Estimates, from a fitted model

For each compound: ML-estimated forbidden gap [eV]; ML-estimated average volume per atom [Å³]; ML-estimated indentation hardness [GPa]; ML-estimated thermal conductivity [W/(m K)]
Si0.9Ge0.1O2 | 7.7 12.76 10.6 4.1
PrAs2SbO8 | 3.9 14.14 5.1 2.3
Cd0.26Zn0.74S (P63mc) | 3.2 21.1 1.91 5.7
Li2ZnSnSe3.6S0.4 | 2.0 24.2 1.91 2.2
C10H16O10Fe0.4Zn0.6 | 3.4 9.36 1.70 2.5
Hg2AgGaSe4 | 0.61 26.3 1.03 0.70
caesium cadmium triiodide | 3.3 42.2 0.57 0.34
Er0.96Fe0.04BiW2O9 | 3.1 13.56 5.1 1.6
Cs2P2PdSe5.1S0.9 | 1.7 30.9 1.24 0.62
Bi4O5F2 | 3.0 16.13 2.81 1.2
FeCrDy2O6 | 1.9 11.23 11.5 3.7
SeTe0.03S0.97 | 2.1 27.1 0.59 1.5
Ga2GeHgSe6 | 2.0 25.4 2.78 0.79
Ga0.7Sb1.3Se0.15 | 0.71 28.2 3.46 2.5
TlAsGeS4 | 2.2 25.2 0.69 0.8
Sn2GaI3S2 (Cmcm) | 2.0 31.9 0.86 0.64
Ti6Zn4H2Se2O23 | 3.4 11.89 5.7 1.7
Zn0.61Mg0.39Ga2O4 | 4.7 10.43 12.3 7.8
SrCr2Te4 | 0.41 27.9 2.13 1.4
Cu0.85Ni0.15Cl2 | 2.0 21.7 1.27 1.5
Na5GdW4O16 | 4.1 14.43 3.93 1.7
ZnSe0.62Te0.38 | 2.3 24.6 1.28 6.2
Cs0.7Rb0.3F | 9.7 25.4 0.457 0.72
Rb2Mn1.92Co0.08O5 | 1.4 15.42 4.53 2.0
EuLiPO0.04Se3.96 | 2.0 25.7 1.61 1.1
Yb0.39Dy1.61O3 | 4.5 14.66 10.1 4.9
TiS2O8 | 3.4 12.07 4.61 3.0
Cu0.99La0.01O | 1.3 10.53 4.57 6.0
Cd2Ge0.25Si0.75O4 | 3.7 12.57 5.9 3.0
Zn0.93Cd0.07Se | 2.6 23.1 1.36 6.4
SnRb2Br3F3 | 3.3 26.6 0.70 0.8
Li2KN | 1.7 17.29 2.46 4.1